Sc3ZnTa in P6_3/m was studied in ML-DFT-r2SCAN, where its K/G equals 2.0.

Within ML-r2SCAN+U, Ti5Os2O2 in Pc is found to have a K/G of 2.1.

Within ML-r2SCAN+rVV10, CaGeSe2 in Pmn2_1 is found to have a K/G of 1.6.

Within ML-DFT-r2SCAN, Rh4AuCu2Ag in R-3m is found to have a K/G of 3.0.

LaMg2Rh2 in P4/mbm was studied in ML-DFT-r2SCAN, where its K/G equals 3.1.

Within ML-DFT-r2SCAN, TbTi3MnGa5Co2Au in P4mm is found to have a K/G of 1.9.

Al6Ga7Fe7Ni42Rh5 in P-6m2 was studied in ML-DFT-r2SCAN, where its K/G equals 2.3.

Within ML-DFT-r2SCAN, CeSbSn in P4/nmm is found to have a K/G of 1.6.

BaTi2O6 in P-31m was studied in ML-DFT-r2SCAN, where its K/G equals 3.0.

Within ML-DFT-r2SCAN, GdAuSi3 in I4mm is found to have a K/G of 3.0.

Cu6AgPd6Pt6Au in P321 was studied in ML-DFT-r2SCAN, where its K/G equals 3.6.

Within ML-DFT-r2SCAN, Tm3Ta3B7PtW in Cm is found to have a K/G of 1.4.

Within ML-DFT-r2SCAN, Ba5In4Br2O17 in Pm is found to have a K/G of 2.1.

Within ML-DFT-r2SCAN, Si3BaO in P6_3/m is found to have a K/G of 1.7.

Within ML-DFT-r2SCAN, strontium orthotitanate in Pnma is found to have a K/G of 2.4.

Sr4Y4Mg21Ga21Co20 in R3m was studied in ML-DFT-r2SCAN, where its K/G equals 1.6.

Within ML-DFT-r2SCAN, TmMg2O4I in P4/mmm is found to have a K/G of 1.8.

Within ML-DFT-r2SCAN, IrPd3Al4 in P4/mmm is found to have a K/G of 2.7.

BaMg13 in Fm-3c was studied in ML-DFT-r2SCAN, where its K/G equals 1.3.

barium vanadium sulfide in Pm-3m was studied in ML-r2SCAN+U, where its K/G equals 2.0.

Within ML-r2SCAN+rVV10, BaSnAg2As2 in P-3m1 is found to have a K/G of 2.5.

Ba3Rh4Sn4 in I-43m was studied in ML-DFT-r2SCAN, where its K/G equals 2.3.

Within ML-DFT-r2SCAN, Sr2CoNi2PdPt6 in P1 is found to have a K/G of 2.4.

Lu6PtAl2 in P-62m was studied in ML-DFT-r2SCAN, where its K/G equals 1.8.